ML estimates for real and hypothetical materials (not first-principles results).

compound & functional & remark & estimated band gap energy by the Tauc method [eV] \\
\hline
amorphous silicon titanium zirconium oxynitride (Si$_{0.61}$Ti$_{0.32}$Zr$_{0.07}$O$_{0.781}$N$_{0.813}$) & ML-r2SCAN with HSE06's shift & a learned potential made the glass; this method failed a lab check & 3.4 \\
a-Se$_{0.55}$Te$_{0.27}$Ge$_{0.18}$ & ML-r2SCAN with HSE06's shift & a learned potential made the glass; this method failed a lab check & 1.2 \\
amorphous Sb37As12Se47Te4 & ML-r2SCAN with HSE06's shift & a learned potential made the glass; this method failed a lab check & 1.1 \\
a-Se$_{0.3}$Ge$_{0.28}$Sb$_{0.21}$Te$_{0.21}$ & ML-r2SCAN with HSE06's shift & a learned potential made the glass; this method failed a lab check & 0.7 \\